{"formula": "amorphous Ge24Ta63S13", "xc": "ML-r2SCAN+rVV10", "remark": "a learned potential made the glass", "density [g/cm³]": 13.05}
{"formula": "amorphous Co10P4W86", "xc": "ML-DFT-r2SCAN", "remark": "a learned potential made the glass", "density [g/cm³]": 16.65}
{"formula": "amorphous Ti0.75Nb0.25O2.125", "xc": "ML-r2SCAN+rVV10", "remark": "a learned potential made the glass", "density [g/cm³]": 4.14}
{"formula": "amorphous B0.49Si0.29Na0.22OxNy (N/(N+O) = 0.5)", "xc": "ML-r2SCAN+rVV10", "remark": "a learned potential made the glass", "density [g/cm³]": 2.29}
{"formula": "amorphous In41Hf36Ga14Zn9 oxide", "xc": "ML-r2SCAN+rVV10", "remark": "a learned potential made the glass", "density [g/cm³]": 7.57}
{"formula": "amorphous Se0.7In0.3", "xc": "ML-r2SCAN+rVV10", "remark": "a learned potential made the glass", "density [g/cm³]": 5.25}
{"formula": "amorphous Ge34S26Si40", "xc": "ML-r2SCAN+rVV10", "remark": "a learned potential made the glass", "density [g/cm³]": 3.41}
{"formula": "amorphous Zr0.48Al0.45La0.07OxNy (N/(N+O) = 0.21)", "xc": "ML-r2SCAN+rVV10", "remark": "a learned potential made the glass", "density [g/cm³]": 4.70}
{"formula": "amorphous Mo73Sb14Ti13 oxide", "xc": "ML-r2SCAN+rVV10", "remark": "a learned potential made the glass", "density [g/cm³]": 4.72}
{"formula": "amorphous Hf0.76Ge0.1Ta0.1Si0.04O2.05", "xc": "ML-r2SCAN+rVV10", "remark": "a learned potential made the glass", "density [g/cm³]": 8.52}
{"formula": "amorphous Si0.72Hf0.28OxNy (N/(N+O) = 0.32)", "xc": "ML-r2SCAN+rVV10", "remark": "a learned potential made the glass", "density [g/cm³]": 4.57}
{"formula": "amorphous Hf49Ir31P20 oxide", "xc": "ML-r2SCAN+rVV10", "remark": "a learned potential made the glass", "density [g/cm³]": 7.43}